Q: What does ML-DFT (r2SCAN) give for Li2Ta2SeO9(11-20) surface in #161?
A: The ionization energy is 7.9 eV.

Q: What does ML-DFT (r2SCAN) give for SiW on amorphous SiO2 (remark: a learned potential made the glass; this method failed a lab check)?
A: The effective metal work function is 4.4 eV.

Q: What does ML-DFT (r2SCAN) give for TiAl3Ga2 in #164?
A: The compression modulus is 100 GPa.

Task: estimate the ML-DFT (PBEsol) result for Hf3OsPt4 in Amm2.
Answer: predicted bandgap 0.0 eV

Task: estimate the ML-DFT (r2SCAN) result for a dilute Y solute in Pd in Fm-3m.
Answer: heat of solution ΔH_sol from the pure element -3.4 eV

Task: estimate the ML-r2SCAN+rVV10 result for BaMg5As4(0001) surface in #164.
Answer: ionization energy 4.1 eV

Task: estimate the ML-HSE06 with spin–orbit coupling result for the InxAl1−xSb (x = 0.5625)/In0.875Al0.125As0.5625Sb0.4375 heterojunction on a (110) Hg0.5Zn0.5Te substrate (remark: this method failed a lab check).
Answer: VBO (first layer relative to the second layer) 0.2 eV

Q: What does ML-DD-r2SCANH with spin-orbit coupling give for Cd7Zn2(OH)Se2S6Cl in #11?
A: The predicted bandgap is 2.6 eV.

Task: estimate the ML-DFT (r2SCAN) result for Y2RuPdC(101) surface in #123.
Answer: vacuum work function 3.1 eV

Q: What does ML-hybrid DFT (HSE06) give for Li on Mg's site in MgP2O6 in C2/c (remark: further charges may be stable)?
A: The acceptor level (0/-) above Ev is 1.0 eV.

Task: estimate the ML-hybrid DFT (HSE06) result for Co2O3(100) surface in #60 (from the bulk band edges).
Answer: ionization energy 6.7 eV

Task: estimate the ML-r2SCAN+U result for Sr2AlNaO6 in #148 (at 300 K).
Answer: κ_lat without phonon-isotope scattering 2.8 W m-1 K-1